The numbers that follow are not calculations or measurements: all are machine-learned estimates of what the specified method would give. Some random noise has been added.

What does ML-r2SCAN give for the segregation energy per dopant atom of a single N atom replacing Si where zinc meets SiGe(110) (remark: an idealized interface)? about -1.9 eV.
Entry for an extra Zn atom between lattice sites located at the silicon(111)/Ir₂Si boundary (remark: an idealized interface): ML-r2SCAN segregation energy (minimum dopant energy over interface sites minus its energy within the semiconductor) = -2.71 eV.
We report the ML-r2SCAN segregation energy (dopant energy at the best interface site minus that inside the semiconductor) for interstitial Mn placed at the lead-on-silicon(110) interface (remark: an idealized interface) as -0.8 eV.
Here the segregation energy per atom (most stable interface position minus a position inside the semiconductor) for a single Au interstitial at the plane of contact between SiO₁.₂₂N₀.₅₂ and SiGe(001) (remark: an idealized interface; a learned potential made the glass) is given by ML-r2SCAN as -1.6 eV.
For the copper/silicon(001) heterointerface hosting the vanadium interstitial (remark: an idealized interface), we find the ML-r2SCAN interfacial segregation energy (energy at the preferred interface site, taking the semiconductor interior as zero) to be -1.01 eV.
Within ML-r2SCAN, the segregation energy (negative when the best interface site is more stable than a site inside the semiconductor) for the Hf₀.₅Zr₀.₅O₁.₄₅N₀.₃₆/silicon(001) heterointerface hosting one C atom in place of a host Si atom (remark: an idealized interface; a learned potential made the glass) comes to -1.2 eV.
For the segregation energy (negative when the best interface site is more stable than a site inside the semiconductor) of interstitial Ag at the plane of contact between HfSn and silicon(001) (remark: an idealized interface), ML-r2SCAN yields about -2.10 eV.
Entry for a single Cl interstitial at the Ca₅Ge₃/silicon(110) interface (remark: an idealized interface): ML-r2SCAN best-site segregation energy = about -6.66 eV.
For a system consisting of the Se_Si substitutional defect sitting between the Ti₀.₆Zn₀.₄O₁.₆ film and the SiGe(001) surface (remark: an idealized interface; a learned potential made the glass), the ML-r2SCAN segregation energy per dopant atom is -1.3 eV.
